ML estimates (not simulated directly)

With ML-r2SCAN meta-GGA, we obtain for Cu₈HfSc₃(211) surface (P4/mmm, tetragonal) an E_vac − EF of 3.71 eV.
With ML-r2SCAN meta-GGA, we obtain for VCsO₃(120) surface (Pbcm, orthorhombic) an ionisation energy of 6.65 eV.
With ML-r2SCAN meta-GGA, we obtain for CsGd(SO4)2 (P-3) a shear modulus G of 14.6 GPa.
With ML-r2SCAN meta-GGA, we obtain for OsIr₂Pt₃P₃ (P3̄1m, trigonal) a room-temperature resistivity of 16.3 μΩ cm.
Calculations on Al₂Ir₂Pd₂ZrMg (P4̄m2, tetragonal) with ML-r2SCAN meta-GGA yield an unscreened plasma frequency of 4.79 eV.
Calculations on the AlInAs₂(100) [zincblende (110)]/LaP(100) interface, lattice match 2 with ML-r2SCAN+rVV10 with HSE06 band edges yield a valence band offset ΔEv (positive if lower in LaP) of -0.26 eV.
Calculations on InIr₂Sr (P4/mmm, tetragonal) with ML-r2SCAN meta-GGA yield a room-temperature resistivity of 15.6 μΩ cm.
With ML-HSE06 hybrid DFT, we obtain for CaRb₁₂O₇ (R3̄, rhombohedral) a predicted band gap of 1.86 eV.
Calculations on a bilayer of LuHCl with ML-r2SCAN+rVV10 (remark: this method failed a lab check) yield a work of separation of 0.236 J m⁻².
With ML-r2SCAN meta-GGA, we obtain for Cu₂La₂O₂TeSe (P4mm, tetragonal) an average electron effective mass of 0.61 m_0.
With ML-r2SCAN meta-GGA, we obtain for largely disordered Cr3Pd on amorphous ZrO2 (remark: a learned potential made the glass; this method failed a lab check) a Φm,eff of 4.07 eV.
Calculations on Rh₃Ge₂(130) surface (Cmcm, orthorhombic) with ML-r2SCAN meta-GGA yield a ΔE_NH₃* (r2SCAN) of -0.99 eV.